{"compound": "Hg4Bi2O5(100) surface", "space_group": "Pnna, No. 52", "system": "from the bulk band edges", "method": "ML-DFT-r2SCAN", "ionization energy [eV]": 5.64}
{"compound": "VCoSi contact to SiGe(100)", "method": "ML-DFT-r2SCAN", "interfacial energy [J/m^2]": 1.69}
{"compound": "Y7Ir2S2", "space_group": "Imm2, No. 44", "method": "ML-DFT-r2SCAN", "bulk resistivity at room temperature [μΩ cm]": 177}
{"compound": "Ag8BiRh7S16", "space_group": "Cm, No. 8", "method": "ML-r2SCANh", "ΔHf [eV/atom]": -0.44}